Properties predicted by machine learning for materials that may not exist (not first-principles results):

Task: estimate the ML-HSE06 result for an Al dopant on a Mg site in orthorhombic MgNH (Pnma) (remark: further charges may be stable).
Answer: transition level above valence band (+1/0) 3.8 eV